Approximate values from a learned model (not simulated directly)

We ran ML-r2SCAN on monoclinic Ni$_{3}$Sb$_{2}$Se$_{2}$(20$\bar{1}$) (C2/m, #12) and found that its surface energy σ is 0.37 J/m^2.

When a neutral C monovacancy (V$_{C}$) in trigonal Cs$_{3}$C$_{14}$ (P$\bar{3}$m1, #164) (C-rich conditions) is calculated with ML-r2SCAN, the formation energy E$_{f}$ is 2.73 eV.

When rhombohedral CaAl$_{2}$SiAg$_{4}$F$_{16}$ (R3m, #160) is calculated with ML-r2SCAN and HSE06, the low-frequency dielectric constant is 7.7.

We ran ML-r2SCAN with HSE06 band edges on interstitial Mo (Mo$_{i}$) in trigonal Sr$_{6}$Hf$_{2}$Ge$_{2}$MoO$_{16}$ (P$\bar{3}$m1, #164) (remark: further charges may be stable) and found that its (+1/0) level relative to the valence band maximum is 1.82 eV.

We ran ML-HSE06 on a substitutional N impurity at the O site (N$_{O}$) in rhombohedral NaCu$_{3}$O$_{2}$ (R$\bar{3}$m, #166) (remark: further charges may be stable) and found that its (0/-1) level relative to the valence band maximum is 0.90 eV.

When trigonal Ba$_{2}$MnZn$_{8}$Se$_{12}$ (P3m1, #156) is calculated with ML-r2SCAN+rVV10, the heat of formation is -1.02 eV/atom.

We ran ML-r2SCAN on a neutral S vacancy in ZnCrTiSe3S (P3m1) (S-rich) and found that its formation energy E$_{f}$ is 3.39 eV.

We ran ML-r2SCAN+rVV10 with HSE06 band edges on Ag$_{2}$ZnSnS$_{4}$ (103) with a CoSi (110) overlayer (remark: this method failed a lab check) and found that its electron barrier height is 0.39 eV.

We ran ML-r2SCAN on a (101)-oriented surface of florenskyite (TiFeP) and found that its work function φ is 3.71 eV.

We ran ML-r2SCAN+rVV10 on amorphous B58H42 at 2.099 g/cm³ (remark: a learned potential made the glass) and found that its ΔE$_{form}$ is 0.13 eV/atom.

When the Ba$_{x}$Pb$_{1-x}$SnO$_{3}$ (x = 0.5)/Ba$_{0.5}$Pb$_{0.5}$Zr$_{0.5}$Ge$_{0.5}$O$_{3}$ heterojunction on PbTiO$_{3}$(001) is calculated with an ML model of a dielectric-dependent hybrid + SOC (remark: this method failed a lab check), the valence band offset ΔE$_{v}$ (positive if lower in the second layer) is -0.44 eV.

We ran ML-r2SCAN on cubic Eu$_{6}$Ge$_{3}$Se$_{4}$S$_{8}$ (P2$_{1}$3, #198) (absolute temperature 300 K) and found that its lattice thermal conductivity without isotope scattering is 0.51 W/m·K.

We ran ML-r2SCAN+rVV10 with HSE06 band edges on the Cu$_{3}$Au (111)/ML GaSe junction (remark: this method failed a lab check) and found that its electron barrier height is 0.77 eV.

We ran ML-HSE06 on rhombohedral Cs$_{2}$NaCrH$_{6}$(11$\bar{2}$0) (R$\bar{3}$m, #166) (from the bulk band edges) and found that its valence band maximum below the vacuum level is 5.09 eV.

When In2Zr3Zn3 (Immm) is calculated with ML-r2SCAN, the rigidity modulus is 43.7 GPa.

We ran ML-r2SCAN on Sc3ZrP4 (Cmmm) and found that its rigidity modulus is 79 GPa.